Neural-network predictions for known or invented materials.

compound & symmetry & system & functional & thermal diffusivity due to phonons [mm²/s] \\
\hline
Mg$_5$CdSe$_4$S$_2$ & C2/m, #12 & evaluated at temperature T = 300 K & ML-r²SCAN & 1.23 \\